Rough figures, taken from calculations and perturbed at random.

For the work of separation of the Ta2Ni(211)/barium orthoplumbate (001) interface (remark: this method failed a lab check: work of separation), approximate r2SCAN+rVV10 yields about 3.5 J/m².
Here the binding energy (positive if they attract) (between neutral defects) for the silicon-silicon pair (Si_Al–Si_Al) in rhombohedral LaAlO3 (R-3c) is given by approximate hybrid DFT (HSE06) as -0.4 eV.
Note that the approximate r2SCAN with HSE06 band edges hole barrier for a trimolybdenum silicide/silicon(111) Schottky contact, with In segregation (remark: this method failed its lab check) is about 0.04 eV.
For reference, the approximate HSE06 with spin–orbit coupling shift of the electron barrier for C_i in the film of the a-Ti0.62Si0.38/Si contact stack (site 1, coordination shell of 3 Ti, sample #2) is -0.13 eV.
The short answer is that the approximate hybrid DFT (HSE06) transition level above valence band (+3/+2) for N on O's site next to Si on Sc's site in cubic Sc2O3 (Ia-3) is about 2.11 eV.
[approximate hybrid DFT (HSE06)] The binding energy (positive if they attract) (Fermi level at the valence band's top) for C on N's site next to a vacancy of N in beta-Si3N4 (P63/m) is about -0.77 eV.
When Fm-3m CaS(100) on P42/mnm GeO2(100) is treated with approximate r2SCAN+rVV10 with HSE06 band edges, the conduction offset (film less substrate) is 3.19 eV.
We consider Si0.46875Ge0.5Sn0.03125/germanium, pseudomorphic on Ge(001), for which the approximate HSE06 with spin–orbit coupling electron barrier from the first layer into the second is about 0.18 eV.
Note that the approximate PBE0 transition level above valence band (-2/-3) for the boron-carbon pair (B_Si–C_O) in low quartz (SiO2) (remark: B_Si–C_O(-3) has rearranged away from the named sites; B_Si–C_O(-3) may not be converged) is 6.85 eV.
In the case of monolayer PdSe2 on Al(100) (remark: the sheet didn't stay whole), the unrelaxed work of separation from approximate r2SCAN+rVV10 is 2.8 J/m².
The approximate hybrid DFT (HSE06) data give the binding energy (positive if they attract) (between neutral defects) for Al on Si's site next to F on O's site in HfSiO4 (I41/amd) as 6.97 eV.
Turning to migration of the Ga_Nb–v_Nb pair in bcc Nb (Im-3m), the approximate DFT (r2SCAN) solute-vacancy binding energy (positive if they attract) amounts to 0.37 eV.
System: Sc migration by the vacancy mechanism in Al2O3 (C2/m, θ-phase, on Al's site, paired with a vacancy of Al, charge -3); functional: approximate DFT (r2SCAN); upper bound on the migration barrier (in all three dimensions): 3.6 eV.
The approximate DFT (r2SCAN) prediction for the shift of the band offsets (Al0.25Ga0.75N less GaN) of B substituting for Al or Ga at the Al0.25Ga0.75N/GaN(0001) interface (0.71×10¹⁴ atoms/cm²) is about 0.00 eV.
